Estimates, from a fitted model

For each compound: ML-estimated static dielectric constant; ML-estimated Debye temperature [kelvin]; ML-estimated highest phonon frequency [meV]; ML-estimated temperature of fusion [K]; ML-estimated band gap energy [eV]
Mn3Y12Sr3Br2O26: 15.8 448 87.8 2127 2.4
Ba0.4Ca0.6SiO3 (space group P4mm): 10.1 480 136 1762 6.6
GdLa3Ba4O10: 27.3 316 72.3 2110 4.7
BaSn0.32Ti0.68O3: 70 484 91.9 1946 3.2
Al3LaCd4O10 (space group Cm): 13.3 396 98.4 1658 3.6
TlSb2F7: 14.1 180 66.7 600 4.6
Pr2FeS4: 20.8 297 43.9 1748 1.0
Ba0.48Sr0.52TiO3: 648 467 81.4 2023 3.4
GdTaO3: 16.8 394 78.1 2402 1.3
Co0.37In0.63N (space group P6_3mc): 18.2 370 86.3 1444 1.0
Ta3CeBa3O12: 34.3 357 105 2010 3.6
Na6BP2ClO9: 6.4 460 177 1224 6.3
Rb3GdP2O8: 8.9 333 133 1505 6.6
TiCaNa2Se4: 15.9 215 40.3 1188 1.8
GdSr4B3O10: 10.7 408 157 1780 5.8
Sn2Nb3Zr2PrO17: 34.3 465 106 1816 3.5